Surrogate-model predictions

According to estimated DFT-r2SCAN, the tin–vacancy pair moving on the carbon sublattice in 4H-silicon carbide (2+ charge state) has a migration barrier of 6.8 eV.

At the ML-DFT-HSE06 level, the (Na_Hf + Ta_Hf) complex in ferroelectric orthorhombic hafnium oxide (remark: shallow levels aren't counted) shows a transition level above valence band (0/-2) of 1.43 eV.

According to estimated DFT-HSE06, the (Ga_Al + I_O) complex in α-alumina has a binding energy (positive if they attract) (Ga_Al(-2) + I_O(-1) → Ga_Al–I_O(-3)) of 0.83 eV.